Estimates for ideal, clean interfaces

Compound & Method & Remark & Work of separation [J/m²] \\
\hline
hexagonal NbN(10-10)/chalcopyrite-type CuPN2(110) & estimated r2SCAN+rVV10 & this method failed a lab check: work of separation & 0.81 \\
antiperovskite Ti3InN(111)/hexagonal Zr(0001) & estimated r2SCAN+rVV10 & - & 3.81 \\
P-31c Ti3O(0001) on P42/mnm CoGa3(111) & estimated r2SCAN+rVV10 & - & 3.78 \\
cubic HfRu(110)/trigonal Co2AlSi2(11-20) & estimated r2SCAN+rVV10 & - & 4.3 \\
Pm-3m NdHg(110) on C2/m TaSb2(001) & estimated r2SCAN+rVV10 & - & 2.46 \\
γ′-Cu3Al(100)/orthorhombic InSbS3(001) & estimated r2SCAN+rVV10 & this method failed a lab check: work of separation & 1.02 \\
tetragonal Ni3P(110)/hcp Os(10-11) & estimated r2SCAN+rVV10 & - & 4.13 \\
bcc W(100)/CrB-type TaB(111) & estimated r2SCAN+rVV10 & - & 5.7 \\
orthorhombic FeAl6(100)/c-BN(110) & estimated r2SCAN+rVV10 & this method failed a lab check: work of separation & 1.52 \\
Pm-3m YMg(100) on C2/m CoGe(001) & estimated r2SCAN+rVV10 & - & 3.8 \\
MAX-phase Ti2AlN(0001)/stannite Cu2CdSnTe4(001) & estimated r2SCAN+rVV10 & this method failed a lab check: work of separation & 2.66 \\
fcc Pd(111)/rhombohedral GaF3(0001) & estimated r2SCAN+rVV10 & this method failed a lab check: work of separation & 1.35 \\
fcc Cu(100)/orthorhombic Ag3PSe4(110) & estimated r2SCAN+rVV10 & this method failed a lab check: work of separation & 1.58 \\
tetragonal W5Si3(101)/tetragonal CoPt(101) & estimated r2SCAN+rVV10 & - & 4.32 \\
tetragonal InGaSb2(001) [zincblende (100)]/cubic BaS(100) & estimated r2SCAN+rVV10 & - & 0.69 \\
Pnma Pd3B(001) on I-42m Cu2CdGeTe4(110) & estimated r2SCAN+rVV10 & this method failed a lab check: work of separation & 1.48 \\